Values estimated by a neural network for possibly hypothetical materials

Ag<sub>2</sub>BeSnS<sub>4</sub> (I-42m) | ML-r2SCAN meta-GGA | square of the maximum thickness-mode electromechanical coupling factor: 0.53 %